# Neural-network predictions

B14H12S2P2 in P21/c by ML-r2SCAN+rVV10 shifted to the HSE06 gap → direct absorption onset at α = 1 μm⁻¹ 4.7 eV
SrSc3Al4Si6Au20 in P-43m by ML-r²SCAN → Fermi velocity vF (rms) 4.7 ×10⁵ m/s
AcBa2RbF8 in I-4m2, No. 119, 300 K by ML-r²SCAN → median τ of heat-carrying phonons 17 ps
BaCo2P2 in I4/mmm by ML-r²SCAN → Debye temperature TD 384 K
Pt3SrBa5 in P2/m, No. 10 by ML-r²SCAN → plasma frequency along the direction where it is lowest 1.5 eV
Bi2FeHo2Rb3Se9 in P21/c, No. 14, 300 K by ML-r2SCAN+rVV10 → wavenumber below which vibrational modes carry 50% of the heat current 28 1/cm
ZnCu2Y in P4/mmm, No. 123 by ML-r²SCAN → ε2^inter(0.5 eV) 61
MgSiP2 in Pmc21, Si vacancy by ML-r2SCAN with HSE06 band edges (remark: further charges may be stable) → (-/0) thermodynamic transition level below the conduction band edge 0.4 eV
HgAgRbSe2 in C2/m, No. 12 by ML-r2SCAN+rVV10 → estimated min. direct gap 0.5 eV
Be4Ni3Al5O16 in P1 by ML-HSE → largest atomic magnetic moment 1.4 μB
SnBa2O4 in I4/mmm, No. 139 by ML-r2SCAN shifted to the HSE06 gap → refractive index at 589 nm 2.0
OAlBi2 in P4/mmm, No. 123 by ML-r2SCAN+rVV10 → Poisson's ratio ν 0.38
HfLa3Cs3S8 in Imm2, No. 44 by ML-r2SCAN+rVV10 → me* along c 1.1 m₀
Ga2Ag6Zr in P4/mmm, No. 123 by ML-r²SCAN → ε2^inter(3 eV) 9
BaRaSc4Ge2O12 in P63 by ML-r2SCAN shifted to the HSE06 gap → direct absorption onset at α = 1 μm⁻¹ 5.7 eV
SnEuF7 in P21/c, No. 14, 300 K by ML-r²SCAN → phonon thermal conductivity for a grain size of 100 nm 1.2 W m-1 K-1
SrBaCs2Si2H2O8 in P-1, No. 2 by ML-r2SCANh, of the electrons alone, at long wavelengths → n_max − n_min 0.03
RbBa2MoAsO8 in P-1 by ML-r2SCAN + SOC → spin splitting ΔCB 0 meV
NbHf2N2 in P4/mbm, No. 127 by ML-r²SCAN → density of states at the Fermi energy 0.34 per eV per atom
Ca8N5 in C2/m, No. 12 by ML-r²SCAN → volumetric mass density 2.5 g/cm^3
RbNp(CO3)2 in Pmc21 by ML-r2SCAN+U → magnetic polarization J 0.28 T
Sc4CuAg2 in I4/mmm by ML-r²SCAN → largest atomic magnetic moment 0.36 μB
KBr in Pc, No. 7 by ML-r2SCAN+rVV10 and r2SCAN → average energy of the polar longitudinal-optic modes 19 meV
Pnma PtSi(011) on C2/c Pd5B2(201), fit 3 by ML-r2SCAN+rVV10 → work function difference (PtSi minus Pd5B2) 0.2 eV
Bi2Sn4Ba in C2/m, No. 12 by ML-r2SCAN+rVV10 → imaginary dielectric function ε2(633 nm) 27
Ga3AlMg2Se4S4 in P-1, No. 2 by ML-r2SCAN+rVV10 shifted to the HSE06 gap → direct absorption onset at α = 10 μm⁻¹ 4.1 eV
KCs3Te6S5 in P31m, No. 157 by ML-r2SCAN+rVV10 → E(VB) − E(VB−1) 0.05 eV
InBiSe3 in Cmc21, No. 36 by ML-r2SCAN shifted to the HSE06 gap → maximum theoretical PV efficiency for a 0.5-micrometer-thick absorber (direct absorption only) 20 %
Pt7Zr5 in C2/m, No. 12 by ML-r²SCAN → density of states at the Fermi level with spin-orbit coupling 0.42 per eV per atom
Sn3SeS2 in Immm by ML-r2SCAN+rVV10 → CIE L* 81
Rh3Co14Ho2 in R-3m, No. 166 by ML-r²SCAN → largest principal value of ωp 3.4 eV
NbTaSc2Se4 in P-6m2, No. 187 by ML-r²SCAN → maximum ρλ over the transport axes 152 ×10⁻¹⁶ Ω m²